Surrogate-model predictions

At the ML-estimated HSE06 level, boron in place of one gallium atom next to tungsten replacing a gallium atom in wurtzite GaN (remark: shallow levels aren't counted) shows a ε(+3/+2) referenced to the valence band edge of 1.3 eV.
According to ML-predicted HSE06, B on Si's site next to interstitial N in α-quartz SiO2 has a complex binding energy for total charge -1 of 0.57 eV.
According to ML-estimated r2SCAN, the +1 state of the interstitial Ta atom in wurtzite AlN has an energy barrier for diffusion (excluding formation) of 2.07 eV.
At the ML-estimated HSE06 level, a complex of substitutional La on the Ga sublattice and Mg substituting for Ga in beta-Ga2O3 (remark: shallow levels aren't counted) shows a transition level for 0/-1 relative to the VBM of 1.09 eV.
At the ML-estimated HSE06 level, the nearest-neighbour pair of one Si atom in place of a host O atom and Al occupying one Sn site in litharge-type SnO shows a complex binding energy with E_F at the valence band's top of 1.56 eV.
At the ML-predicted HSE06 level, substitutional Al on the Zr sublattice paired with Te replacing an O atom in Hf0.5Zr0.5O2 in hafnia's polar orthorhombic form, with Hf and Zr in alternate (001) planes (remark: shallow levels aren't counted) shows a (+3/+1) level measured from the valence band maximum of 1.77 eV.
At the estimated HSE06 level, diffusing Cd interstitials in the +2 charge state in bixbyite Y2O3 shows an energy barrier for diffusion (excluding formation) of 1.11 eV.
At the ML-estimated HSE06 level, the 1NN complex of the H interstitial with substitutional Ga on the O site in bixbyite In2O3 shows a binding energy of the +2 complex of 0.19 eV.